Machine-learning estimates, not calculations

Im-3m V(110)/F-43m CdSe(100) junction by estimated r2SCAN+rVV10 (remark: this method failed a lab check: work of separation) → work of separation 2.49 J/m²
Fm-3m Al(110) on R-3m KSmS2(10-14) by estimated r2SCAN+rVV10 (remark: this method failed a lab check: work of separation) → work of separation 0.82 J/m²
P4_132 Nb3Al2C(100)/Fm-3m YSb(100) junction by estimated r2SCAN+rVV10 → work of separation 2.02 J/m²
F-43m ZnTe(111)A/R-3 BiI3(01-12) junction by estimated r2SCAN+rVV10 → work of separation 0.76 J/m²
I4mm Pb2ZrTiO6(110) [perovskite (100)]/F-43m GaAs(100) junction by estimated r2SCAN+rVV10 → work of separation 1.28 J/m²
Fm-3m CaF2(110) on I-42d ZnGeP2(101) by estimated r2SCAN+rVV10 → work of separation 0.61 J/m²
P4/mmm MnGa(001)/Im-3m Ta(111) junction by estimated r2SCAN+rVV10 → work of separation 4.37 J/m²
P6/mmm SrAg5(0001)/P3_121 GeO2(10-10) junction by estimated r2SCAN+rVV10 (remark: this method failed a lab check: work of separation) → work of separation 2.81 J/m²